Output of a DFT surrogate for materials that may not exist (not simulated directly):

Within ML-DD-r2SCANH with spin-orbit coupling, InV2YO8 [P2_1] is found to have an estimated band gap Eg of 5.3 eV.
Cs4P2Se6·4H2O [Pnnm] was studied in ML-DFT-HSE06, where its estimated band gap Eg equals 2.7 eV.
Within ML-GW (G0W0@r2SCAN), CrK3O3F3 [R3] is found to have an estimated band gap Eg of 6.0 eV.
Within ML-DFT-HSE06, phosphoryl trifluoride [P4_1] is found to have an estimated band gap Eg of 8.8 eV.
Within ML-DFT-HSE06, Ag3TeS3F [R3m] is found to have an estimated band gap Eg of 2.0 eV.
Fr3PaSe4 [Cmmm] was studied in ML-DFT-HSE06, where its estimated band gap Eg equals 2.0 eV.
Within ML-GW (G0W0@r2SCAN), ordered RbTe0.5Se1.5 [P2_1/c] is found to have an estimated band gap Eg of 3.5 eV.
Li3Pd2H7 [R-3] was studied in ML-DFT-HSE06, where its estimated band gap Eg equals 0.0 eV.
Within ML-HSE06+D3, TiGe2N4 [R-3m] is found to have an estimated band gap Eg of 2.1 eV.
Ta5N4 [I-43m] was studied in ML-DFT-HSE06, where its estimated band gap Eg equals 0.0 eV.
Within ML-DFT-HSE06, LiK2CsBr4 [Cmcm] is found to have an estimated band gap Eg of 5.6 eV.
Within ML-GW (G0W0@r2SCAN), NiP4 [C222_1] is found to have an estimated band gap Eg of 0.3 eV.